Machine-learning estimates, not calculations

Formula	Method	Remark	Result
Fm-3m Li2Se(110) on Fd-3m ZnAl2O4(110)	ML-predicted r2SCAN+rVV10	-	interface separation energy 1.38 J/m²
film of strontium orthotitanate (001) on silicon (110)	ML-predicted r2SCAN+rVV10	-	interface separation energy 1.28 J/m²
P6422 TaSi2(0001) on P-3m1 Ag2F(10-10)	ML-predicted r2SCAN+rVV10	-	interface separation energy 2.34 J/m²
silicon nitride (0001) (β-silicon nitride structure) with a CuPd (110) overlayer	ML-predicted r2SCAN+rVV10	this method failed its lab check	work of interfacial separation per unit area 1.94 J/m²
silicon nitride (0001) (α-silicon nitride structure) with a palladium (111) overlayer	ML-predicted r2SCAN+rVV10	this method failed its lab check	work of interfacial separation per unit area 1.99 J/m²
film of BaNb₄O₆ (100) on titanium trialuminide (001)	ML-predicted r2SCAN+rVV10	-	interface separation energy 2.96 J/m²
film of ruthenium aluminide (110) on LaPd₃ (100)	ML-predicted r2SCAN+rVV10	-	interface separation energy 3.56 J/m²
film of zirconium trisulfide (001) on CuBSe₂ (103)	ML-predicted r2SCAN+rVV10	-	interface separation energy 0.34 J/m²
film of Ti₂AlN (0001) on copper indium sulfide (110)	ML-predicted r2SCAN+rVV10	this method failed a lab check: work of separation	interface separation energy 3.18 J/m²
P4/mmm MnPd(001) on P4/nmm ZrSiSe(001)	ML-predicted r2SCAN+rVV10	-	interface separation energy 1.39 J/m²
I4/mcm Hf2Si(001) on Fm-3m RbCl(100)	ML-predicted r2SCAN+rVV10	this method failed a lab check: work of separation	interface separation energy 0.49 J/m²
film of hafnium carbide (100) on titanium disilicide (001) (Fddd)	ML-predicted r2SCAN+rVV10	-	interface separation energy 2.35 J/m²
film of FeCo (110) on bismuth silicon oxide (110)	ML-predicted r2SCAN+rVV10	this method failed a lab check: work of separation	interface separation energy 1.56 J/m²
film of PaAs₂ (001) on aluminum antimonide (100)	ML-predicted r2SCAN+rVV10	this method failed a lab check: work of separation	interface separation energy 0.81 J/m²
film of zirconium tritelluride (001) on diplatinum silicide (100)	ML-predicted r2SCAN+rVV10	-	interface separation energy 1.45 J/m²
pentatungsten trisilicide (101) (W5Si3 structure) with a rhodium (001) overlayer	ML-predicted r2SCAN+rVV10	this method has passed no lab check, and failed one on pairs that react	work of interfacial separation per unit area 5.31 J/m²
film of hafnium monosilicide (110) on yttrium fluoride (111)	ML-predicted r2SCAN+rVV10	this method failed a lab check: work of separation	interface separation energy 0.95 J/m²
film of copper disulfide (110) on praseodymium oxyselenide (011̄1)	ML-predicted r2SCAN+rVV10	this method failed a lab check: work of separation	interface separation energy 0.94 J/m²
film of erbium antimonide (100) on iron(II,III) oxide (100)	ML-predicted r2SCAN+rVV10	-	interface separation energy 2.02 J/m²
Fm-3m Ag(111) on R-3m GaGeTe(0001)	ML-predicted r2SCAN+rVV10	this method failed a lab check: work of separation	interface separation energy 0.61 J/m²
film of body-centered cubic tungsten (100) on Nb₄N₅ (100)	ML-predicted r2SCAN+rVV10	-	interface separation energy 3.98 J/m²
film of niobium-tin (111) on strontium metavanadate (100)	ML-predicted r2SCAN+rVV10	this method failed a lab check: work of separation	interface separation energy 1.8 J/m²
film of AlGaN₂ (010) [wurtzite (10-10)] on gallium(II) sulfide (0001)	ML-predicted r2SCAN+rVV10	-	interface separation energy 0.36 J/m²
film of body-centered cubic tungsten (111) on aluminum phosphide (100)	ML-predicted r2SCAN+rVV10	this method failed a lab check: work of separation	interface separation energy 3.61 J/m²
film of niobium (110) on LaCu₂ (101̄1)	ML-predicted r2SCAN+rVV10	-	interface separation energy 2.74 J/m²
film of Nb₄AlC₃ (0001) on LaCuO₃ (011̄2)	ML-predicted r2SCAN+rVV10	-	interface separation energy 7.12 J/m²
film of SRO (010) on Zr₃Ge (100)	ML-predicted r2SCAN+rVV10	-	interface separation energy 5.23 J/m²
P21/c Co2Al9(101) on P63/mmc Ta3AlC2(0001)	ML-predicted r2SCAN+rVV10	-	interface separation energy 4.47 J/m²
film of VNi₃ (001) on hafnium dihydride (112)	ML-predicted r2SCAN+rVV10	-	interface separation energy 3.41 J/m²
film of body-centered cubic tungsten (110) on cadmium (0001)	ML-predicted r2SCAN+rVV10	-	interface separation energy 2.71 J/m²
film of titanium hydride (112) on cadmium fluoride (110)	ML-predicted r2SCAN+rVV10	this method failed a lab check: work of separation	interface separation energy 1.73 J/m²
film of silver (111) on A15 tungsten (100)	ML-predicted r2SCAN+rVV10	-	interface separation energy 3.26 J/m²